Crystal	Space group	Case	Functional	Result
In4Zn8VZrSb3	I4/mmm	-	ML-DFT (r2SCAN)	degree of transport spin polarisation -7 %
SrAc2IrO6	P21/c	-	ML-DFT (r2SCAN)	energy offset of the next same-spin conduction band 0.00 eV
SrCdPt2O6	Cmmm	at 300 K	ML-DFT (r2SCAN)	median heat-carrier lifetime 31.7 ps
Sr5Sn2Bi6	Pbam	-	ML-r²SCAN+rVV10	C44 18.2 GPa
K3SbS3 (potassium trithioantimonate(III))	P2_1/m	-	ML-r²SCAN shifted to the HSE06 gap + spin-orbit coupling	Δn(λ → ∞) 0.125
K3ZrSbCl2F10	Pm	-	ML-DFT (r2SCAN)	energy offset of the second conduction band from the first 0.55 eV
Ti8N5O3	R-3m	-	ML-DFT (r2SCAN)	optical reflectivity R at 450 nm 60.2 %
HCe12O24	P2/m	-	ML-DFT (r2SCAN)	μ_0M_s 0.019 T
S4H4N2GaO10V4	Cmcm	-	ML-r²SCAN+rVV10	effective mass of holes in the c direction 5.6 mₑ
Rh2Ag3Cr3Li	I4mm	-	ML-DFT (r2SCAN)	absorption cross section per particle volume (C_abs/V) for a small sphere immersed in water, 700 to 1350 nm 3.83 μm²/μm³
V8O21	P-1	-	ML-hybrid DFT (HSE06)	largest local moment 0.54 Bohr magnetons
CsMgCdF5	Imma	-	ML-r²SCAN shifted to the HSE06 gap	n(589 nm) 1.48
Hf3Zr2Sc3Fe	Fmm2	-	ML-DFT (r2SCAN)	spectral width of the hyperbolic regime 0.000 eV
Au8YHf3	R3m	-	ML-DFT (r2SCAN)	C33 219 GPa
Ho2CdO4	Fd-3m	at 300 K	ML-r²SCAN+rVV10	wavenumber below which vibrational modes carry 50% of the heat current 42.5 1/cm
Sr2Ag2Ga	C2/c	-	ML-DFT (r2SCAN)	unscreened free-electron (Drude) plasma energy 2.93 eV
Bi2RuZn8	Immm	-	ML-DFT (r2SCAN)	ħω_p (max) 4.84 eV
InRbP4O12	C2/m	-	ML-r²SCAN shifted to the HSE06 gap	Δn(λ → ∞) 0.0180
PdMnYSrO6	P1	-	ML-r²SCAN+U	relative change in magnetic moment per unit volumetric strain, (dM/M)/(dV/V) 0.36
RhFeO3	P6_3/mmc	-	ML-r²SCAN+U	net magnetization 0.000 Bohr magnetons per atom
ZnAg3	Amm2	-	ML-DFT (r2SCAN)	net magnetization 0.000 Bohr magnetons per atom
YZrAl10GeRh7	I41/a	-	ML-DFT (r2SCAN)	cohesion energy 5.33 eV/atom
AgIrCa4	F-43m	-	ML-DFT (r2SCAN)	C11 58 GPa
Co2YBaC2	P4_2/mcm	-	ML-DFT (r2SCAN)	magnitude of the spin polarization at the Fermi level 0.0 %